Approximate values: calculated results with some random noise added.

[approximate HSE06] The binding energy (positive if they attract) (between neutral defects) for the Hᵢ-V_Zr complex in baddeleyite (zirconium dioxide) (remark: the host may rearrange around v_Zr–H_i(0); the host may rearrange around v_Zr(0); v_Zr can rearrange into a lower defect) is 4.7 eV.
The short answer is that the approximate r2SCAN binding energy (positive if they attract) (v_Ti(0) + H_i(+1) → v_Ti–H_i(+1)) for the Hᵢ-V_Ti complex in rutile (titania) (remark: sensitive to the host's soft mode; the host may rearrange around v_Ti–H_i(+1); the host may rearrange around v_Ti(0)) is 0.6 eV.
Going by approximate r2SCAN+rVV10, the work of separation for a TiTc (100)/tetragonal germanium dioxide (100) junction (remark: this method failed a lab check: work of separation) should be about 3.53 J/m².
If you need the binding energy (positive if they attract) (B_Al(0) + v_N(+2) → B_Al–v_N(+2)) for the V_N-B_Al complex in aluminum nitride (remark: B_Al–v_N can rearrange into a lower defect), approximate PBE0 gives 1.7 eV.
The table lists the approximate HSE06 partition energy (inside Ge less inside Si) for sulfur occupying Ge or Si lattice sites at the interface of germanium on (110)-oriented silicon (1.59×10¹⁴ cm⁻²) as about -0.4 eV.
The segregation energy from the bulk that approximate r2SCAN (VASP, relaxed) assigns to silicon contacted by amorphous Ti₀.₅₀Si₀.₅₀ (sample 11) with Al in place of Si at site 1 of plane 4 (4 neighboring Si atoms) is about -0.93 eV.
For the Ti_Ga-Al_Ga complex in monoclinic gallium(III) oxide, the approximate HSE06 binding energy (positive if they attract) (Fermi level at mid-gap) is -0.14 eV.
At the approximate HSE06 level, the binding energy (positive if they attract) (between neutral defects) for Al on Si's site next to Ge on Si's site in 4H-SiC (P63mc) is about -0.18 eV.
The approximate HSE06 prediction for the metastable transition level below conduction band (+1/0) of the Hᵢ-P_Si complex in beta-silicon nitride is 4.80 eV.
Q: What is the approximate r2SCAN top of the highest hop in which the guest moves for vacancy-assisted diffusion of substitutional Ga on Sc sites in bixbyite scandia (Ia3̄, q = -3)? A: 1.59 eV.
System: the V_W-O_Se complex in 2H-tungsten diselenide (P6₃/mmc); functional: approximate HSE06; transition level below conduction band (-2/-3): -0.11 eV.
Using approximate PBE0, we find that the binding energy (positive if they attract) (Al_Zr(-1) + Sr_Hf(-2) → Al_Zr–Sr_Hf(-3)) for the Sr_Hf-Al_Zr complex in monoclinic HZO (Pc, alloy with ordered site occupancy) is 0.2 eV.
The value we adopt for the approximate r2SCAN free energy of segregation to grain boundaries of the Rh host with Nb solute at T = 650 K is about -0.27 eV.
Entry for iron substituted for aluminum or gallium at the interface between Al₀.₅Ga₀.₅As and the GaAs(001) substrate (1.56×10¹⁴ cm⁻²): approximate HSE06 segregation energy (from the interior of Al0.5Ga0.5As) = about 0.09 eV.
